Values estimated by a neural network for known or invented materials (not simulated directly)

We ran ML-r²SCAN on Mn$_2$ZrO$_6$ (Pca2$_1$) and found that its static relative permittivity is 24.9.

We ran ML-r2SCAN and HSE06 on Gd$_3$Y$_{13}$O$_{24}$ (C2) and found that its static relative permittivity is 12.7.

We ran ML-PBEsol+U on Sr$_2$Pd$_3$O$_4$Cl$_2$ (I4/mmm) and found that its static relative permittivity is 10.8.

We ran ML-r2SCAN and HSE06 on Sc$_6$IrO$_{12}$ (P2/c) and found that its static relative permittivity is 24.1.

We ran ML-HSE on ScAlTiO$_5$ (P$\bar{1}$) and found that its static relative permittivity is 23.7.

We ran ML-r2SCAN+U and HSE06 on Y2CdSnO6 (P4mm) and found that its static relative permittivity is 14.3.

We ran ML-r²SCAN on Rb$_2$Zr$_2$Ta$_2$SnB$_4$O$_{17}$ (P2$_1$) and found that its static relative permittivity is 15.4.

When Ag$_3$P$_2$N$_7$ (Imma) is calculated with ML-PBEsol+U, the static relative permittivity is 12.7.